crystal & symmetry & method & vib. free energy (50 K) [meV/atom] \\
\hline
Gd2Mo3O12 & C2/c & ML-r²SCAN & 69.8 \\